According to ML-r2SCAN+U, TaP4O12 in C2/c has a hole eff. mass of 16.9 mₑ. According to ML-r2SCAN+rVV10, the K2O (110)/SnTe (100) interface, coincidence cell 4 (remark: this method failed a lab check) has an interfacial work of separation of 0.88 J m⁻². At the ML-r2SCAN+U+rVV10 level, the KBaFeO3 (131) surface in No. 64 shows a VBM depth below vacuum of 3.57 eV. According to ML-r2SCAN+rVV10 with HSE06 band edges, an iodine-for-tellurium substitution in barium telluride in No. 225 (growth conditions most conducive to defect formation) (remark: further charges may be stable) has an E_form (E_F at midgap) of -1.08 eV. According to ML-DFT-r2SCAN, the Cs2GeS3 (100) surface in No. 36 has a VBM depth below vacuum of 4.34 eV. According to ML-DFT-HSE06, a cobalt-for-lithium substitution in K2LiAlP2 in No. 72 (remark: further charges may be stable) has a (0/+1) defect level above the top of the valence band of 1.20 eV. At the ML-r2SCAN+rVV10 level, melt-quenched amorphous W0.7Y0.3O2.55 (remark: a learned potential made the glass) shows an energy of formation from the elements of -2.66 eV atom⁻¹. According to ML-r2SCAN+rVV10, the ThN (110)/monoclinic ZrO2 (110) interface (remark: this method failed a lab check) has an interfacial work of separation of 2.05 J m⁻².